Q: What does an ML model of a learned potential give for amorphous Si14Se86?
A: The density is 3.67 g/cm³.

Q: What does ML-r²SCAN+rVV10 give for CdMg30Se31Zn (Pm)?
A: The energy of formation is -1.38 eV per atom.

Task: estimate the ML-r2SCAN result for PdRh4 (I4/m).
Answer: energy of formation 0.05 eV per atom

Task: estimate the ML-r²SCAN+rVV10 with HSE06 band edges result for MgTe2 (100) grown on InTaO4 (010).
Answer: valence offset (film less substrate) 3.10 eV

Task: estimate the ML-r2SCAN result for the (11-20) surface of Hf3CdB4 (P-6m2).
Answer: work function 3.69 eV

Task: estimate the ML-r2SCAN result for AgFr3GeO10W2 (C2/c).
Answer: hole mass 14.0 m_e

Q: What does ML-r²SCAN+rVV10 give for a neutral Cd vacancy defect (Vac_{Cd}) in ordered CdS0.5Se0.5 (P-4m2) (Cd-rich)?
A: The defect formation energy is 3.89 eV.

Task: estimate the ML-r2SCAN result for AsOsS(010) (P21/c) (from the bulk band edges).
Answer: ionization potential 5.53 eV

Task: estimate the ML-r2SCAN result for BaCa7 (Fm-3m).
Answer: shear modulus 7.6 GPa

Task: estimate the ML-r2SCAN result for a dilute Cr solute in Ge (P63/mmc).
Answer: heat of solution from its element 1.43 eV

Q: What does ML-r²SCAN with HSE06's shift give for amorphous Sb39Te54Se7 (at.%) (remark: a learned potential made the glass; this method failed a lab check)?
A: The estimated Tauc gap is 0.69 eV.

Q: What does ML-r2SCAN give for the (100) surface of La2TiNbN5 (Cmc21) (from the bulk band edges)?
A: The ionization potential is 3.54 eV.

Q: What does ML-r2SCAN give for amorphous Al2O3–SiO2–SrO (22 mol% Al2O3, 41.5 mol% SiO2, 36.6 mol% SrO) (remark: a learned potential made the glass)?
A: The estimated gap with tail states is 4.24 eV.

Q: What does ML-r2SCAN give for Ba9Ca4O34Ta6Y4 (R-3m)?
A: The mean electron mass is 1.14 electron masses.

Task: estimate the ML-r2SCAN result for AuCaSb(0001) (P63/mmc).
Answer: surface energy 0.71 J/m²

Task: estimate the ML-r²SCAN+rVV10 with HSE06 band edges result for Fm-3m GeTe(110) on Pm-3m CsPbBr3(110).
Answer: valence offset (film less substrate) 0.81 eV